Machine-learning estimates, not calculations

rutile tin(IV) oxide in P4<sub>2</sub>/mnm, tetragonal, Mn<sub>Sn</sub>–Si<sub>Sn</sub> center by ML-estimated HSE06 (remark: shallow levels aren't counted) → (2+/3+) thermodynamic transition level above the valence band edge 0.14 eV
cubic boron monoarsenide in F-43m, cubic, Ca<sub>B</sub>–Ni<sub>i</sub> center by surrogate HSE06 (remark: shallow levels aren't counted) → (0/+) thermodynamic transition level above the valence band edge 0.33 eV
rutile titanium(IV) oxide in P4<sub>2</sub>/mnm, tetragonal, Zn<sub>Ti</sub>–Zn<sub>Ti</sub> center by surrogate HSE06 → pairing energy for Fermi level in the middle of the gap (isolated defects minus complex) -0.2 eV
HfZrO4 in Pc, W on Zr's site next to a vacancy of O, an ordered alloy by estimated HSE06 → pairing energy for (W<sub>Zr</sub>-V<sub>O</sub>)<sup>+</sup> formed from W<sub>Zr</sub><sup>0</sup> + V<sub>O</sub><sup>+</sup> (isolated defects minus complex) 0.72 eV
zincblende gallium monoarsenide, interstitial Mn (Mn<sub>i</sub>) diffusion, neutral by ML-r2SCAN → migration barrier 0.42 eV
wurtzite gallium mononitride, interstitial Cu (Cu<sub>i</sub>) diffusion, +2 charge state by ML-HSE06 → migration barrier 0.83 eV
hafnium(IV) silicate (HfSiO<sub>4</sub>) in I4<sub>1</sub>/amd, tetragonal, Nb<sub>Hf</sub>–Si<sub>Hf</sub> center by ML-HSE06 → pairing energy for (Nb<sub>Hf</sub>-Si<sub>Hf</sub>)<sup>+</sup> formed from Nb<sub>Hf</sub><sup>+</sup> + Si<sub>Hf</sub><sup>0</sup> (isolated defects minus complex) 0.16 eV
bulk 2H-molybdenum(IV) sulfide, interstitial O (O<sub>i</sub>) diffusion, neutral by surrogate r2SCAN → migration barrier 1.42 eV
fluorite-type cobalt disilicide, V<sub>Si</sub>-mediated Ca<sub>Si</sub> diffusion by ML-estimated r2SCAN → migration barrier 2.27 eV
ZnO in P63mc, Al migration by the interstitial mechanism, wurtzite, charge +1 by estimated HSE06 → migration barrier 1.08 eV
baddeleyite-type hafnium dioxide, Te<sub>O</sub>–V<sub>Hf</sub> center by surrogate HSE06 (remark: shallow levels aren't counted) → (4-/2-) thermodynamic transition level above the valence band edge 3.61 eV
alpha-quartz silicon(IV) oxide in P3<sub>2</sub>21, trigonal, Hf<sub>Si</sub>–P<sub>O</sub> center by ML-HSE06 (remark: shallow levels aren't counted) → (2+/3+) thermodynamic transition level above the valence band edge 1.15 eV
rutile germanium oxide, interstitial B (B<sub>i</sub>) diffusion, +3 charge state by estimated HSE06 → migration barrier 0.99 eV
diamond-cubic carbon, interstitial Fe (Fe<sub>i</sub>) diffusion, +3 charge state by surrogate r2SCAN → migration barrier 1.94 eV
cubic indium sesquioxide, Lu<sub>In</sub>–Mg<sub>In</sub> center by ML-estimated HSE06 → pairing energy for (Lu<sub>In</sub>-Mg<sub>In</sub>)<sup>+</sup> formed from Lu<sub>In</sub><sup>0</sup> + Mg<sub>In</sub><sup>+</sup> (isolated defects minus complex) 0.2 eV
beta-gallia in C2/m, monoclinic, Te<sub>O</sub>–V<sub>Ga</sub> center by surrogate HSE06 → pairing energy for (Te<sub>O</sub>-V<sub>Ga</sub>)<sup>-</sup> formed from Te<sub>O</sub><sup>0</sup> + V<sub>Ga</sub><sup>-</sup> (isolated defects minus complex) 3.84 eV
hcp titanium, V<sub>Ti</sub>-mediated B<sub>Ti</sub> diffusion by ML-predicted r2SCAN → migration barrier 1.19 eV
diamond-cubic germanium, V<sub>Ge</sub>-mediated P<sub>Ge</sub> diffusion, -1 charge state by ML-HSE06 → migration barrier 1.61 eV
monoclinic zirconium oxide, interstitial Cr (Cr<sub>i</sub>) diffusion, +6 charge state by estimated r2SCAN → migration barrier 2.14 eV
antiferrodistortive strontium titanium oxide, Ag<sub>Ti</sub>–K<sub>Sr</sub> center by ML-estimated HSE06 → pairing energy for neutral pair from neutral constituents (isolated defects minus complex) 0.23 eV
periclase (magnesium monoxide), C<sub>O</sub>–V<sub>O</sub> center by estimated HSE06 → pairing energy for (C<sub>O</sub>-V<sub>O</sub>)<sup>4+</sup> formed from C<sub>O</sub><sup>2+</sup> + V<sub>O</sub><sup>2+</sup> (isolated defects minus complex) -0.6 eV
GaP in F-43m, Si migration by the vacancy mechanism, zinc-blende, on Ga's site, paired with a vacancy of Ga, charge -2 by ML-predicted HSE06 → migration barrier 2.69 eV
fluorite-type calcium difluoride, V<sub>Ca</sub>-mediated Cu<sub>Ca</sub> diffusion, -3 charge state by ML-r2SCAN → migration barrier 1.7 eV
4H-SiC in P63mc, interstitial Fe next to interstitial H by ML-estimated HSE06 → pairing energy for (Fe<sub>i</sub>-H<sub>i</sub>)<sup>+</sup> formed from Fe<sub>i</sub><sup>0</sup> + H<sub>i</sub><sup>+</sup> (isolated defects minus complex) 1.3 eV